ML-BEEF-vdW, on RPBE's structures gives the (103) surface of Hf2Nb3Sb (P4mm) an energy of adsorption Ead of oxygen at the BEEF-vdW level of -3.04 eV.
an ML model of the study of adsorption in HSE06+D4 (starting from r²SCAN's structures) predicts that the (10-14) Fe4Co surface (No. 166) has an energy change on nitrogen adsorption using the HSE06 hybrid functional with Grimme's D4 dispersion of -1.23 eV.
ML-RPBE gives the (112) IrSi2 surface (No. 139) a RPBE-calculated nitrogen adsorption energy ΔE_N* of 0.13 eV.
an ML model of the study of adsorption in HSE06+D4 (starting from r²SCAN+rVV10's structures) predicts that the (311) Ag2SnTe5S4 surface (No. 60) has an energy change on sulfur adsorption using the HSE06 hybrid functional with Grimme's D4 dispersion of 0.17 eV.
ML-RPBE gives the (001) YLaAg2 surface (No. 38) a RPBE-calculated nitrogen adsorption energy ΔE_N* of -1.72 eV.
an ML model of the study of adsorption in HSE06 (starting from r²SCAN's structures) gives the (001) Sn8Al4SiAs11 surface (No. 8) an energy of adsorption of CO from the Heyd–Scuseria–Ernzerhof (HSE06) functional of -0.31 eV.
an ML model of the study of adsorption in HSE06+D4 (starting from r²SCAN+rVV10's structures) gives the (112) BeGeAs2 surface (No. 115) an energy of adsorption of CO from the D4-corrected HSE06 hybrid functional of -0.93 eV.
ML-RPBE gives the (101) SnGe5Si surface (No. 17) a RPBE-calculated hydrogen adsorption energy ΔE_H* of -0.32 eV.